Machine-learning estimates, not calculations

formula  functional  remark  ideal work of separation [J/m²]
Im-3m Ta(110) on Pnma PtGe(101)  ML-predicted r2SCAN+rVV10  -  4.3
CaMg2As2 (0001) on As2S3 (010)  ML-predicted r2SCAN+rVV10  -  0.5
I4/m CsAgO(100) on P63/mmc MoSe2(0001)  ML-predicted r2SCAN+rVV10  -  0.2
Fm-3m Ir(111) on R-3m CaCN2(11-20)  ML-predicted r2SCAN+rVV10  this method failed a lab check: work of separation  1.2
Fm-3m Co2MnSi(111) on P-3m1 Nd2O2Se(0001)  ML-predicted r2SCAN+rVV10  this method failed a lab check: work of separation  2.3
Ag2O (100) on AgYTe2 (100)  ML-predicted r2SCAN+rVV10  -  1.9
FeCo (110) on WC (11-20)  ML-predicted r2SCAN+rVV10  -  4.4
P63/mmc MoSe2(0001) on P21/c Ca3WO6(10-1)  ML-predicted r2SCAN+rVV10  -  0.4